Estimated by a model fitted to DFT

With ML-estimated r²SCAN+rVV10, we obtain for tetragonal Nb₅Se₄ (110) on hexagonal CdS (11-20) (remark: this method failed a lab check: work of separation) a work of separation W_sep of 0.66 J/m².
Calculations on trigonal IrGe₄ (10-11) on hexagonal Zr (10-11) with ML-estimated r²SCAN+rVV10 yield a work of separation W_sep of 3.68 J/m².